Surrogate-model predictions

According to ML-estimated HSE06, Mn<sub>i</sub>-Al<sub>In</sub> in indium phosphide (InP) (remark: shallow levels aren't counted) has an E(+/0) - E<sub>VBM</sub> of 1.03 eV. At the estimated HSE06 level, Lu<sub>Zr</sub>-La<sub>Zr</sub> in monoclinic zirconium dioxide [P2<sub>1</sub>/c] (remark: shallow levels aren't counted) shows an E(0/2-) - E<sub>VBM</sub> of 1.18 eV. According to estimated HSE06, C<sub>O</sub>-Br<sub>O</sub> in m-hafnia (remark: shallow levels aren't counted) has an E(-/3-) - E<sub>VBM</sub> of 5.59 eV. According to ML-predicted HSE06, W<sub>Ga</sub>-Mo<sub>Ga</sub> in monoclinic gallium(III) oxide (remark: shallow levels aren't counted) has an E(2+/+) - E<sub>VBM</sub> of 2.74 eV. According to estimated HSE06, Cu<sub>i</sub>-Te<sub>Ge</sub> in germanium (Ge) (remark: shallow levels aren't counted) has an E(3+/+) - E<sub>VBM</sub> of 0.46 eV. At the estimated HSE06 level, O<sub>As</sub>-Nb<sub>Ga</sub> in gallium arsenide (GaAs) (remark: shallow levels aren't counted) shows an E(+/-) - E<sub>VBM</sub> of 0.97 eV. At the surrogate HSE06 level, Si on Zn's site next to interstitial Zn in ZnTe [F-43m] (remark: shallow levels aren't counted) shows an E(0/2-) - E<sub>VBM</sub> of 2.16 eV. At the surrogate HSE06 level, Lu<sub>Ga</sub>-Ca<sub>Ga</sub> in gallium nitride (GaN) (remark: shallow levels aren't counted) shows an E(+/0) - E<sub>VBM</sub> of 0.1 eV. According to ML-estimated HSE06, O<sub>i</sub>-N<sub>O</sub> in zinc oxide (ZnO) (remark: shallow levels aren't counted) has an E(4+/3+) - E<sub>VBM</sub> of 0.16 eV. At the ML-predicted HSE06 level, Cu<sub>i</sub>-Se<sub>Si</sub> in silicon (Si) (remark: shallow levels aren't counted) shows an E(+/0) - E<sub>VBM</sub> of 0.89 eV. According to surrogate HSE06, Mn<sub>i</sub>-Al<sub>Zn</sub> in IGZO (InGaZnO<sub>4</sub>) [P2/m] (chemically ordered alloy) (remark: shallow levels aren't counted) has an E(3+/2+) - E<sub>VBM</sub> of 1.72 eV. At the estimated HSE06 level, Mg<sub>Sn</sub>-Al<sub>Sn</sub> in rutile tin dioxide [P4<sub>2</sub>/mnm] (remark: shallow levels aren't counted) shows an E(0/-) - E<sub>VBM</sub> of 1.04 eV. According to estimated HSE06, P on C's site next to Pt on Si's site in 4H-SiC [P63mc] (remark: shallow levels aren't counted) has an E(0/-) - E<sub>VBM</sub> of 2.03 eV. According to ML-HSE06, Br on As's site next to Si on B's site in cubic BAs [F-43m] (remark: shallow levels aren't counted) has an E(2+/+) - E<sub>VBM</sub> of 0.54 eV. At the estimated HSE06 level, a pair made of Mn on the Ce site and Na on the Ce site in ceria (CeO$_2$) [#225] (remark: shallow levels aren't counted) shows an E(2+/+) - E<sub>VBM</sub> of 0.65 eV. According to ML-estimated HSE06, Na<sub>i</sub>-H<sub>i</sub> in alpha-quartz silica [P3<sub>2</sub>21] (remark: shallow levels aren't counted) has an E(2+/0) - E<sub>VBM</sub> of 3.68 eV. At the ML-HSE06 level, C on N's site next to Ca on Si's site in beta-Si3N4 [P63/m] (remark: shallow levels aren't counted) shows an E(+/0) - E<sub>VBM</sub> of 1.42 eV. According to ML-predicted HSE06, N<sub>O</sub>-N<sub>O</sub> in bixbyite yttria (remark: shallow levels aren't counted) has an E(4+/3+) - E<sub>VBM</sub> of 0.94 eV. According to estimated HSE06, Zn<sub>Mo</sub>-Re<sub>Mo</sub> in molybdenite (molybdenum disulphide) [P6<sub>3</sub>/mmc] (remark: shallow levels aren't counted) has an E(-/2-) - E<sub>VBM</sub> of 0.96 eV. At the surrogate HSE06 level, O<sub>i</sub>-Cd<sub>Ge</sub> in zinc blende Si<sub>0.5</sub>Ge<sub>0.5</sub> (chemically ordered alloy) (remark: shallow levels aren't counted) shows an E(-/2-) - E<sub>VBM</sub> of 0.7 eV. According to ML-HSE06, Na<sub>In</sub>-Hf<sub>In</sub> in bixbyite indium(III) oxide [Ia-3] (remark: shallow levels aren't counted) has an E(+/0) - E<sub>VBM</sub> of 0.42 eV. According to ML-estimated HSE06, O<sub>i</sub>-Mg<sub>Ge</sub> in argutite (germania) (remark: shallow levels aren't counted) has an E(2+/+) - E<sub>VBM</sub> of 0.17 eV. At the ML-estimated HSE06 level, Nb<sub>La</sub>-C<sub>La</sub> in hexagonal lanthana [P-3m1] (remark: shallow levels aren't counted) shows an E(3+/+) - E<sub>VBM</sub> of 3.61 eV. According to ML-estimated HSE06, S<sub>C</sub>-Pd<sub>C</sub> in cubic diamond (carbon) (remark: shallow levels aren't counted) has an E(-/2-) - E<sub>VBM</sub> of 5.07 eV. According to ML-predicted HSE06, Ge<sub>B</sub>-Br<sub>N</sub> in c-boron nitride (remark: shallow levels aren't counted) has an E(0/-) - E<sub>VBM</sub> of 5.49 eV. At the ML-estimated HSE06 level, Cu<sub>i</sub>-N<sub>F</sub> in calcium fluoride (CaF<sub>2</sub>) [Fm-3m] (remark: shallow levels aren't counted) shows an E(+/0) - E<sub>VBM</sub> of 3.81 eV. At the ML-HSE06 level, B on Mg's site next to Cu on Mg's site in MgO [Fm-3m] (remark: shallow levels aren't counted) shows an E(2+/+) - E<sub>VBM</sub> of 0.88 eV. According to ML-HSE06, P on O's site next to interstitial Be in θ-Al2O3 [C2/m] (remark: shallow levels aren't counted) has an E(2+/+) - E<sub>VBM</sub> of 1.48 eV. At the surrogate HSE06 level, N<sub>i</sub>-W<sub>Hf</sub> in ordered Hf<sub>0.5</sub>Zr<sub>0.5</sub>O<sub>2</sub> [Pc] (chemically ordered alloy) (remark: shallow levels aren't counted) shows an E(4-/5-) - E<sub>VBM</sub> of 5.44 eV. According to ML-estimated HSE06, Be<sub>i</sub>-C<sub>N</sub> in aluminum nitride (AlN) (remark: shallow levels aren't counted) has an E(2+/+) - E<sub>VBM</sub> of 0.04 eV. At the ML-predicted HSE06 level, Ga<sub>i</sub>-Se<sub>P</sub> in gallium phosphide (GaP) (remark: shallow levels aren't counted) shows an E(4+/2+) - E<sub>VBM</sub> of 0.02 eV. At the ML-estimated HSE06 level, Fe<sub>i</sub>-La<sub>Sc</sub> in cubic scandia (remark: shallow levels aren't counted) shows an E(3+/2+) - E<sub>VBM</sub> of 1.51 eV.